Machine-learning estimates, not calculations

Q: What does ML-predicted HSE06 give for the C(O)–Ti(Mg) complex in rock-salt MgO?
A: The pair binding energy for (C(O)–Ti(Mg))^•• formed from C(O)^× + Ti(Mg)^•• (isolated defects minus complex) is 0.86 eV.

Task: estimate the ML-predicted HSE06 result for Re on Al's site next to Si on Al's site in zinc-blende AlAs (space group F-43m) (remark: shallow levels aren't counted).
Answer: triple donor level (+3/+2) above Ev 0.14 eV